Every entry in this file is a machine-learned estimate of what the listed functional would return, not a calculated or measured result. Some random noise has been added.

In this work, the interfacial work of separation for the interface between Mg(0001) and W-ended W2B(001) (CuAl2 structure) containing S at a dose of 3.2e14 cm^-2 (remark: not checked against measurements) at the surrogate r2SCAN level is 1.99 J/m².
Method: surrogate r2SCAN+rVV10; property: work of separation (relaxed separated slabs minus the joined interface, per unit area, with the impurity on its preferred side); structure: Co(0001) deposited over S at a coverage of 0.43 ML on corundum-type In2O3(11-20) (remark: this method failed a lab check: a work of adhesion's change between two substrates); value: about 0.6 J/m2.
System: baddeleyite-type ZrO2(-111) covered first with O at an areal density of 3.8 nm^-2 and then with Ag(111) (remark: not checked against measurements); functional: surrogate r2SCAN; relaxed work of separation (impurity left on the energetically preferred surface): about 1.1 J/m².
In the case of a film of Nb(110) on SrO-ended SrTiO3(001) (cubic perovskite structure) with 5.9e14 N atoms per square centimetre at the interface (remark: not checked against measurements), the relaxed adhesion energy (work per area to split the interface, minimized over which surface keeps the impurity) from surrogate r2SCAN is about 1.28 J/m².
For reference, the surrogate r2SCAN+rVV10 work of separation (relaxed, with the impurity staying on whichever surface gives the lower energy) for Pd(111) bonded to VB(111) (CrB structure) with C impurities at 1.1e15 cm⁻² in between (remark: this method has passed no lab check, and failed one on pairs that react) is 2.73 J/m2.
If surrogate r2SCAN is used for Hf(0001) on Fe2P-type Pd2Si(11-21) with 11.3 atoms of F per square nanometre between them (remark: not checked against measurements), the resulting work of separation after relaxation is 0.0 J/m².
Going by surrogate r2SCAN+rVV10, the relaxed adhesion energy (work per area to split the interface, minimized over which surface keeps the impurity) for α-cristobalite-type SiO2(111) covered first with 1/4 ML of Cl and then with Pt(001) (remark: this method failed a lab check: a work of adhesion's change between two substrates) should be 0.37 J/m2.
Here the work of separation after relaxation for SnO2(110) (rutile structure) covered first with 9.3e14 atoms/cm² of F and then with Ag(001) (remark: not checked against measurements) is given by surrogate r2SCAN as about 1.31 J/m2.
For the Pt(001)/α-cristobalite-type SiO2(111) boundary decorated with S at 3.8 atoms per nm² (remark: not checked against measurements), we find the surrogate r2SCAN interfacial work of separation (both surfaces relaxed, impurity retained by the one that binds it more strongly) to be 0.2 J/m2.
The film-substrate work of separation (including relaxation, with the impurity remaining on the surface where it is more stable) that surrogate r2SCAN assigns to an interface holding S at 5.7 atoms per nm² between Nb(110) and MgO(001) (rock salt structure) (remark: not checked against measurements) is 0.39 J/m2.
Our surrogate r2SCAN+rVV10 estimate of the relaxed film-substrate work of separation for a layer of Pd(001) on a substrate of Sr-ended SrSnO3(010) (orthorhombic perovskite structure) with 3.1e14 Mg atoms per square centimetre sandwiched between them (remark: this method failed a lab check: a work of adhesion's change between two substrates) is 1.82 J/m2.
[surrogate r2SCAN+rVV10] The relaxed separation work for Si-ended V3Si(111) (A15 structure) coated with Ag(111), with 6.2e14 atoms/cm² of N at the boundary (remark: this method has passed no lab check, and failed one on pairs that react) is 1.5 J/m2.
Checked the surrogate r2SCAN+rVV10 impurity-modified work of separation for the Sn(100)/MoB2(10-14) (rhombohedral MoB2 structure) boundary decorated with 6.4e14 Mn atoms per square centimetre (remark: this method has passed no lab check, and failed one on pairs that react) and got 3.1 J/m2.
